TiSO$_3$F$_2$ (P2$_1$/c, no. 14) / ML-r2SCAN+rVV10 / m$_h$*: 4 m0